| Crystal | Space group | Case | Method | Percent of heat-carrying phonon scattering due to four-phonon processes |
|---|---|---|---|---|
| CrTaO₃ | No. 14 | for T = 300 K | ML-r²SCAN+U | 5.01 |
| FeGe(BO3)2 | R-3 | at 300 K | ML-r²SCAN+U | 3.70 |